According to ML-DFT-r2SCAN, Ag2Zn2F7 [Fd-3m] has a shear modulus of 26.5 GPa.